Sn0.35Te0.8Pb0.2Se0.65 displays an ML-estimated band gap of 0.66 electron-volts.